A fitted model's guesses for materials that may not exist (not first-principles results):

| compound | method | specific interface energy γi [J/m2] |
|---|---|---|
| Ni3Ge on ZnS(001) | ML-r2SCAN meta-GGA | 1.30 |
| ZrRu2 on a CdSe(0001) substrate | ML-r2SCAN meta-GGA | 0.13 |
| PtGe2 on a ZnTe(001) substrate | ML-r2SCAN meta-GGA | 0.79 |
| HfGa3 on an AlP(001) substrate | ML-r2SCAN meta-GGA | 0.98 |
| RhGe on BeTe(110) | ML-r2SCAN meta-GGA | 1.16 |
| VCo2Ga on a SiGe(100) substrate | ML-r2SCAN meta-GGA | 1.38 |
| YPt2 on a CdS(0001) substrate | ML-r2SCAN meta-GGA | -0.42 |
| InBi on a SiGe(110) substrate | ML-r2SCAN meta-GGA | 0.65 |
| YS on a ZnO(10-10) substrate | ML-r2SCAN meta-GGA | -2.50 |
| ScH2 on an In2AsP(001) substrate | ML-r2SCAN meta-GGA | -0.13 |
| RuO2 on AlGaSb2(001) | ML-r2SCAN meta-GGA | -4.16 |
| NiGa on a Si(111) substrate | ML-r2SCAN meta-GGA | 0.38 |
| PtIn2 on CdTe(110) | ML-r2SCAN meta-GGA | 0.73 |
| NiZn on a c-BN(110) substrate | ML-r2SCAN meta-GGA | 3.70 |
| RhTe on BP(001) | ML-r2SCAN meta-GGA | 0.63 |
| LaSi on an AlGaN2(000-1) substrate | ML-r2SCAN meta-GGA | 0.54 |